Predictions of a model fitted to DFT for possibly hypothetical materials (not simulated directly):

Crystal	Space group	Case	Functional	Remark	Result
Cr	No. 229	dilute Se dopant	ML-r2SCAN	-	solution energy relative to the elemental solute 1.6 eV
Hf2Au–ZnO(000-1) interface	-	-	ML-r2SCAN with HSE06 band edges	this method failed a lab check	n-type Schottky barrier height -0.1 eV